1. YZn7GaTe2 (P63mc): ML-r²SCAN interband imaginary permittivity ε″ at 5 eV 5.92
2. CsRbTe2 (Pmc21): ML-r2SCAN+rVV10 total magnetic moment per atom 0.000 μ_B/atom